Machine-learning estimates, not calculations

We ran estimated HSE06 on a nearest-neighbor pair of P substituting for Hf and Cd at a Hf site in monoclinic HfO2 and found that its defect-pair binding energy for Cd_Hf(-1) + P_Hf(+1) → Cd_Hf–P_Hf(0) is 0.89 eV. We ran ML-HSE06 on a complex of F substituting for O and a Fe_Al substitution in α-Al2O3 (remark: shallow levels aren't counted) and found that its -2/-3 ionization level above the VBM is 7.69 eV. We ran ML-estimated HSE06 on Mg on Ga's site next to interstitial C in zinc-blende GaAs and found that its energy lowering upon pairing, Mg_Ga(-1) + C_i(+2) → Mg_Ga–C_i(+1) is 1.1 eV. When the Nb-on-Ga substitution as a nearest neighbour of Be occupying one In site in InGaZnO4 (P2/m) (an ordered alloy) is calculated with ML-HSE06 (remark: shallow levels aren't counted), the transition level above valence band (+2/+1) is 0.18 eV. We ran ML-HSE06 on an interstitial Be atom immediately neighbouring Fe at an interstitial site in zinc-blende ZnS (F-43m) (remark: shallow levels aren't counted) and found that its transition level above valence band (+3/+2) is 1.07 eV. We ran surrogate r2SCAN on interstitial tantalum diffusion in AlN (P63mc) (wurtzite, charge 0) and found that its migration energy is 1.59 eV. We ran estimated HSE06 on the +2 state of interstitial Ge atoms in SnO (tetragonal) and found that its migration energy is 0.97 eV. When a Li interstitial next to a Li atom at an interstitial site in α-quartz SiO2 is calculated with ML-predicted HSE06 (remark: shallow levels aren't counted), the +2/0 ionization level above the VBM is 4.97 eV. When a complex of substitutional carbon on the oxygen sublattice and substitutional yttrium on the germanium sublattice in quartz-type GeO2 is calculated with ML-predicted HSE06 (remark: shallow levels aren't counted), the transition level below conduction band (-2/-3) is 0.2 eV. When a complex of P on the Ti site and Se replacing an O atom in rutile (TiO2) is calculated with estimated HSE06 (remark: shallow levels aren't counted), the transition level above valence band (+1/0) is 3.18 eV. When the K_Si-C_i complex in β-Si3N4 is calculated with estimated HSE06 (remark: shallow levels aren't counted), the position of the +2/+1 level above the VBM is 0.11 eV. We ran ML-estimated HSE06 on Y substituting for Mo and Nb at a site normally held by Mo on neighbouring sites in bulk 2H-MoS2 and found that its pair binding energy for a Fermi level at the valence band's top is -0.08 eV. We ran estimated HSE06 on the C_Si-Zn_Si complex in 4H-SiC (remark: shallow levels aren't counted) and found that its -1/-2 charge-state transition energy above the VBM is 1.3 eV. We ran estimated HSE06 on a complex of Ta substituting for Si and the Zr vacancy in zircon, ZrSiO4 (remark: shallow levels aren't counted) and found that its ε(+2/+1) measured down from the conduction band edge is 5.81 eV. We ran estimated HSE06 on the Na interstitial adjacent to the Be_C substitutional defect in C (Fd-3m) and found that its binding energy of the -1 complex is 3.11 eV. We ran estimated r2SCAN on substitutional K on the Ga sublattice diffusing with a Ga vacancy with charge -5 in GaN (P63mc) (wurtzite) and found that its migration enthalpy is 2.47 eV. We ran ML-HSE06 on substitutional Ba on the Zr site adjacent to the Sc_Zr substitutional defect in monoclinic ZrO2 and found that its charge-neutral pair binding energy is 1.03 eV. We ran ML-r2SCAN on diffusing Pt interstitials in the +2 charge state in zinc-blende ZnTe and found that its migration barrier is 0.74 eV. We ran surrogate HSE06 on interstitial C next to interstitial Cu in silicon (remark: shallow levels aren't counted) and found that its transition level above valence band (+1/0) is 0.45 eV. We ran ML-estimated HSE06 on the In_Mg-Sc_Mg complex in rock-salt MgO and found that its binding energy for In_Mg(0) + Sc_Mg(0) + e⁻ → In_Mg–Sc_Mg(-1) is 0.55 eV. We ran surrogate r2SCAN on the K interstitial, q = +1 in BN (hexagonal) and found that its long-range migration barrier is 0.29 eV. We ran ML-estimated HSE06 on one Nb atom in place of a host W atom next to Nb on the W sublattice in 2H-WSe2 (P63/mmc) and found that its binding energy (positive if they attract) (Nb_W(-1) + Nb_W(-1) + h⁺ → Nb_W–Nb_W(-1)) is -0.16 eV. When Sn substituting for Ga and P on the O sublattice on neighbouring sites in monoclinic Ga2O3 is calculated with ML-HSE06 (remark: shallow levels aren't counted), the location of ε(+2/0) above the valence band edge is 2.08 eV. When the Al_La-I_O pair in hexagonal La2O3 (P-3m1) is calculated with surrogate HSE06, the binding energy of the neutral pair is 1.27 eV.